Please note that all values here are machine-learned estimates of the indicated method's results, not actual calculations or measurements. Some random noise has been added.

If ML-estimated HSE06 is used for a defect pair of a substitutional Br impurity at the Ge site and a substitutional Zr impurity at the Si site in zinc-blende SiGe (F-43m, #216, an ordered alloy), the resulting E_b for neutral pair from neutral constituents (positive means attraction) is about 2.5 eV.
When interstitial Mn next to interstitial Ta in diamond-cubic Ge (Fd-3m) is treated with ML-estimated HSE06, the binding energy (positive if they attract) (between neutral defects) is 2.0 eV.
At the ML-estimated HSE06 level, the binding energy (positive if they attract) (between neutral defects) for Fe on Ge's site next to interstitial Ag in zinc-blende SiGe (F-43m, an ordered alloy) is 1.89 eV.
[ML-estimated HSE06] The binding energy (positive if they attract) (between neutral defects) for a Co-for-Si substitution complexed with a P-for-Si substitution in zinc-blende SiGe (chemically ordered alloy) is 1.3 eV.
